We used a machine-learned model to estimate what the named method would give for every value below; these are not calculations or measurements. Some random noise has been added.

Evaluating the pairwise binding energy for a single Hf atom replacing Ge paired with an extra F atom between lattice sites at nearest-neighbour distance in germanium (remark: all defects neutral) with ML-estimated HSE06 gives 2.2 eV.
For the Ag-on-Hf substitution and an empty O lattice site side by side in polar orthorhombic HfO2, the ML-estimated HSE06 neutral complex binding energy is 6.02 eV.
For the first-neighbour pair formed by one Se atom in place of a host O atom and substitutional Sb on the Zr site in HfZrO4 (Pc), the ML-estimated HSE06 complex binding energy (sum of the two neutral formation energies minus that of the neutral pair) is 0.8 eV.
The short answer is that the ML-estimated HSE06 total complex binding energy (summed formation energies of the neutral constituents minus that of the neutral cluster) for the vacancy-centred GaAs3V cluster in germanium is about 5.28 eV.
Modelling the As_N substitutional defect and an extra Al atom between lattice sites side by side in wurtzite AlN (remark: all defects neutral) with ML-estimated HSE06, one finds that the defect-pair binding energy is 0.63 eV.
We report the ML-estimated HSE06 defect-pair binding energy (all species neutral, positive for attraction) for the nearest-neighbour configuration of the N_i defect and a single Y atom replacing W in bulk 2H-WS2 as about 1.2 eV.
ML-estimated HSE06 predicts the incremental binding energy (separate cluster and interstitial minus the combined complex, all neutral) for an interstitial Hf atom bound to the vacancy-centred Al3V cluster in Ge (Fd-3m) to be 2.1 eV.
The neutral binding energy (referenced to the two isolated neutral defects, positive if pairing is favoured) that ML-estimated HSE06 assigns to In at a site normally held by Ge and Li at a site normally held by Si in adjacent positions in the SiGe lattice is about 1.36 eV.
In the ML-estimated HSE06 description of Ag at a site normally held by Ge paired with Br substituting for Si at nearest-neighbour distance in SiGe (F-43m), the complex binding energy (sum of the two neutral formation energies minus that of the neutral pair) is about 2.7 eV.
ML-estimated HSE06 pair binding strength (energy by which the neutral pair lies below its separate neutral constituents) for the Mo interstitial and Cu occupying one Si site side by side in Si: 1.82 eV.
For a system consisting of Mo(110) on Fe2P-type Pd2Si(10-11) with 1.2e15 atoms/cm² of H between them (remark: not checked against measurements), the ML-estimated r2SCAN work of separation is 1.2 J/m2.
[ML-estimated r2SCAN] The bulk-to-interface transfer energy (dopant energy at the best interface site minus that in the semiconductor) for an extra Mn atom between lattice sites sitting between the V3Ge (relaxed from COD 1538974) film and the SiGe(001) surface (remark: an idealized interface) is -2.86 eV.
Here the work of adhesion (energy per area to part the interface into relaxed surfaces, leaving the impurity where the energy is lower) for a film of Bi(0001) on Ti-ended aluminium diboride-type TiB2(0001) with a sheet density of 9.5e14 B atoms per cm² at the interface (remark: this method has passed no lab check, and failed one on pairs that react) is given by ML-estimated r2SCAN+rVV10 as about 1.8 J/m2.
Our ML-estimated HSE06 estimate of the binding energy (neutral pair relative to its separate neutral parts, positive if bound) for an extra Pt atom between lattice sites as a nearest neighbour of the Ag interstitial in zinc-blende CdTe is 0.8 eV.
With the ML-estimated HSE06 functional, the pair binding strength (energy by which the neutral pair lies below its separate neutral constituents) for the nearest-neighbour pair of In substituting for Al and S at an interstitial site in α-Al2O3 works out to 1.1 eV.
The table lists the ML-estimated HSE06 binding energy (cost of moving the two defects far apart, all species neutral) for the nearest-neighbour pair of substitutional Si on the Se site and an interstitial Ti atom in zinc-blende ZnSe as about 3.9 eV.
The defect-pair binding energy for a single F interstitial and the Ta_i defect on neighbouring sites in ZnO (P63mc) (remark: all defects neutral), according to ML-estimated HSE06, is 3.2 eV.
